Machine-learning estimates, not calculations

ML-predicted HSE06 run on 4H-SiC, B on the C sublattice adjacent to the Fe-on-Si substitution finished: binding energy at E_F = the valence band's top = 1.43 eV